# Estimates from a network trained on simulations for materials that may not exist

compound	theory	remark	work of separation [J m-2]
Pnma YCuS2 (100) deposited on P-3m1 CaMg2N2 (0001)	ML-r2SCAN+rVV10	this method failed a lab check	0.74
Pnma BiCuS2 (001) deposited on I-42d AgGaS2 (101), lattice match 2	ML-r2SCAN+rVV10	this method failed a lab check	0.59
R-3m LaCuO2(01-12) on Pm-3m SrZrO3(110)	ML-r2SCAN+rVV10	this method failed a lab check	1.32
P6_3mc AlN (11-20) deposited on Fm-3m SrTe (100)	ML-r2SCAN+rVV10	this method failed a lab check	0.61